Al7Se10 (R32); ML-r²SCAN; εs: 8
AlInAs2(001) [zincblende (100)] on CaPdF6(01-12); ML-r2SCAN+rVV10 (remark: this method failed a lab check); work of separation (WoS): 1.5 J/m²
melt-quenched amorphous Se66Zr34; ML-r2SCAN+rVV10 (remark: a learned potential made the glass); formation energy: -1.3 eV per atom
LiW3O2Mg2 (P21/m); ML-r²SCAN; B0: 172 GPa